| formula | symmetry | functional | result |
|---|---|---|---|
| Ca2Ga4MnSi2 | I4/mmm | ML-r²SCAN | ħω_p (r²SCAN) 3.40 eV |
| CuInRh2Sc4 | R-3m | ML-r²SCAN | unscreened plasma frequency 4.36 eV |
| Ga3La2Pt4Sc | P-4m2 | ML-r²SCAN | unscreened plasma frequency 3.39 eV |
| La6CoAu2N | P21/c | ML-r²SCAN | unscreened plasma frequency 1.80 eV |
| Fe4P2Zr | P42/mnm | ML-r²SCAN | unscreened plasma frequency 2.98 eV |
| La4TiIr5 | P4/mmm | ML-r²SCAN | unscreened plasma frequency 3.87 eV |
| Y5ScTiRuRh6 | F-43m | ML-r²SCAN | unscreened plasma frequency 3.74 eV |
| ScTi3 | P63/mmc | ML-r²SCAN | unscreened plasma frequency 2.74 eV |
| Ru4ScVZr3 | C2/m | ML-r²SCAN | unscreened plasma frequency 3.60 eV |
| Ti4Mn2Ge5 | Ibam | ML-r²SCAN | unscreened plasma frequency 1.86 eV |
| La2Zn2Ge3 | Cmcm | ML-r²SCAN | unscreened plasma frequency 2.39 eV |
| Hf3RuZn2 | P4/mmm | ML-r²SCAN | unscreened plasma frequency 2.35 eV |
| ScIn2Y3 | P4/mmm | ML-r²SCAN | unscreened plasma frequency 2.76 eV |
| Ca4Ga4Pt3Y | C2/m | ML-r²SCAN | unscreened plasma frequency 3.31 eV |
| Si3Ti | P63/mmc | ML-r²SCAN | unscreened plasma frequency 4.67 eV |
| Au3PdV | Cm | ML-r²SCAN | unscreened plasma frequency 2.75 eV |
| Mn2Ir3Ga | P-3m1 | ML-r²SCAN | unscreened plasma frequency 3.49 eV |
| BaCaAu10 | Pmmm | ML-r²SCAN | unscreened plasma frequency 5.18 eV |
| ScMg2Ir4Al | R-3m | ML-r²SCAN | unscreened plasma frequency 6.25 eV |
| HfRu | Pm-3m | ML-r²SCAN, from the Fermi surface | mean plasma frequency 4.32 eV |
| Y6GaSe5 | C2/m | ML-r²SCAN+rVV10 | unscreened plasma frequency 4.20 eV |
| Zn2SnAs3 | Imm2 | ML-r²SCAN | unscreened plasma frequency 3.52 eV |
| Ge2Ni2Sn | I4/mmm | ML-r²SCAN | unscreened plasma frequency 6.11 eV |
| AlCaCu | P63mc | ML-r²SCAN | unscreened plasma frequency 4.60 eV |